Estimates, from a fitted model

compound | ML-estimated specific electrical resistance [μΩ·cm]
BaFe$_2$In$_9$ 135
Ca$_3$Cu$_{0.15}$Pb$_{0.85}$N 173
Cr$_7$Si 64
PrSiAu 140
LaB$_2$ 45.3
BaFe$_2$Cd$_9$ 88
Cs$_4$Nb$_{23}$ 57
Ce3Rh4Ge13 78
IrPdSe2 (space group R-3m) 65
Rh2Se4O 208
hexagonal Zr$_2$Al$_{0.18}$Pb$_{0.82}$C (space group P6$_3$/mmc) 44.5
Eu$_2$C$_3$ 313
cubic Ta$_{0.49}$Mo$_{0.51}$ (space group Im$\bar{3}$m) 6.7
AgBa2O 92
LaNbRh$_3$ 44.8
YZr2Ge2 67